Machine-learning estimates, not calculations

1. Fm-3m KBr(100) on P42/nmc ZrO2(100): estimated r2SCAN+rVV10 separation work 0.46 J/m2
2. PdCoO2(0001) on an YPd3(111) substrate: estimated r2SCAN+rVV10 separation work 4.17 J/m2
3. Ti2GaC(0001) on a NiCl2(0001) substrate: estimated r2SCAN+rVV10 (remark: this method failed a lab check: work of separation) separation work 0.62 J/m2
4. TaNi2(001) on a CuBr(110) substrate: estimated r2SCAN+rVV10 (remark: this method failed a lab check: work of separation) separation work 1.91 J/m2
5. MnPd(001) on a NaHoS2(10-14) substrate: estimated r2SCAN+rVV10 (remark: this method failed a lab check: work of separation) separation work 1.94 J/m2
6. P3121 IrGe4(10-11) on R-3m PtCoO2(0001): estimated r2SCAN+rVV10 separation work 4.39 J/m2
7. TiSi2(010) (Cmcm) on a MgAu(100) substrate: estimated r2SCAN+rVV10 separation work 2.32 J/m2
8. Zn(0001) deposited on MgTiO3(0001): estimated r2SCAN+rVV10 (remark: this method failed a lab check: a work of adhesion's change between two substrates) ideal work of separation (W_sep) 0.71 J/m2
9. Al(111) deposited on Na2O(110): estimated r2SCAN+rVV10 (remark: this method failed a lab check: a work of adhesion's change between two substrates) ideal work of separation (W_sep) 1.41 J/m2
10. Sb(0001) on a Nb(110) substrate: estimated r2SCAN+rVV10 separation work 1.84 J/m2
11. TiN(001) on InTaO4(−111) (wolframite structure): estimated r2SCAN+rVV10 (remark: this method failed a lab check: a work of adhesion's change between two substrates) ideal work of separation (W_sep) 1.51 J/m2
12. HoTl(100) on a tetragonal YSi2(101) substrate: estimated r2SCAN+rVV10 separation work 2.66 J/m2
13. BaAg2(112) on a BaAgP(10-10) substrate: estimated r2SCAN+rVV10 (remark: this method failed a lab check: work of separation) separation work 1.07 J/m2
14. IrO2(100) on a Lu2WO6(101) substrate: estimated r2SCAN+rVV10 (remark: this method failed a lab check: work of separation) separation work 2.51 J/m2
15. tetragonal MoO2(100) on a Lu2Si2O7(110) substrate: estimated r2SCAN+rVV10 (remark: this method failed a lab check: work of separation) separation work 0.95 J/m2
16. P63/mmc AlTi4N3(0001) on F-43m ZnTe(111)A: estimated r2SCAN+rVV10 (remark: this method failed a lab check: work of separation) separation work 2.3 J/m2
17. Yb(100) on a Cu6Sn5(001) substrate: estimated r2SCAN+rVV10 separation work 2.12 J/m2
18. V3B2(100) on a Nb(100) substrate: estimated r2SCAN+rVV10 separation work 5.02 J/m2
19. Ni3Sn4(001) on a tetragonal YSi2(001) substrate: estimated r2SCAN+rVV10 separation work 2.27 J/m2
20. VFeSb(110) on a tetragonal PbTiO3(100) substrate: estimated r2SCAN+rVV10 separation work 1.61 J/m2
21. ScSi(010) on a NdHg(110) substrate: estimated r2SCAN+rVV10 separation work 1.82 J/m2
22. FeAs2(010) on a MgI2(0001) substrate: estimated r2SCAN+rVV10 separation work 0.19 J/m2
23. hexagonal C(0001) on a BaAg2(112) substrate: estimated r2SCAN+rVV10 separation work 0.53 J/m2
24. InGaN2(100) [wurtzite (11-20)] on a Cu2O(111) substrate: estimated r2SCAN+rVV10 separation work 1.62 J/m2